Machine-learning estimates, not calculations

| crystal | space group | case | theory | result |
|---|---|---|---|---|
| orthorhombic Si2N2O | - | lithium replacing a silicon atom next to lutetium in place of one silicon atom | estimated HSE06 | neutral complex dissociation energy 1.73 eV |
| θ-Al2O3 | - | germanium substituting for aluminum paired with an extra, interstitial carbon atom | ML-HSE06 | defect-pair binding energy for Ge_Al(+1) + C_i(-1) → Ge_Al–C_i(0) 1.14 eV |
| m-ZrO2 | - | complex of an Ag atom occupying a Zr site and a Be atom occupying a Zr site | ML-predicted HSE06 | energy released by the reaction Ag_Zr(0) + Be_Zr(+1) → Ag_Zr–Be_Zr(+1) 1.24 eV |
| β-Ga2O3 | - | complex of a F atom occupying an O site and Ga substituting for O | ML-predicted HSE06 | stabilization energy of the pair in F_O(+1) + Ga_O(+1) → F_O–Ga_O(+2) -0.02 eV |
| HfZrO4 | Pc | Sr on Hf's site next to a vacancy of Hf, an ordered alloy | ML-estimated HSE06 | binding energy (positive if they attract) (Sr_Hf(-2) + v_Hf(-4) → Sr_Hf–v_Hf(-6)) -0.71 eV |
| monoclinic HfO2 | P21/c | complex of a N atom occupying an O site and P in place of one O atom | ML-estimated HSE06 | binding energy with pair and constituents neutral 2.38 eV |
| beta-Si3N4 | - | Y-on-Si substitution immediately neighbouring O at an interstitial site | ML-HSE06 | charge-neutral pair binding energy 1.24 eV |
| litharge-type SnO | - | 1NN complex of a vacancy on the O sublattice with La on the Sn sublattice | ML-predicted HSE06 | pair binding energy for a Fermi level at the conduction band's bottom 0.26 eV |
| zinc-blende BAs | - | Ga_B substitutional defect and an extra H atom between lattice sites on neighbouring sites | estimated HSE06 | binding energy associated with Ga_B(0) + H_i(+1) → Ga_B–H_i(+1) 0.24 eV |
| wurtzite GaN | P63mc | Ag_Ga-Ni_Ga complex | estimated HSE06 | association energy for Ag_Ga(0) + Ni_Ga(0) → Ag_Ga–Ni_Ga(0) 0.52 eV |
| bixbyite Sc2O3 | - | nearest-neighbor pair of interstitial Be and Mg replacing a Sc atom | ML-predicted HSE06 | binding energy (positive if they attract) (Fermi level at mid-gap) 1.02 eV |
| diamond cubic Si | Fd-3m | Se on the Si sublattice and Re on the Si sublattice on neighbouring sites | estimated HSE06 | binding energy (positive if they attract) (Re_Si(0) + Se_Si(0) → Re_Si–Se_Si(0)) 1.35 eV |